Estimates, from a fitted model

# ML-estimated volume per atom V₀ [Å^3]; ML-estimated formation enthalpy [eV/atom]
CuTe3ThTl | 31 -0.83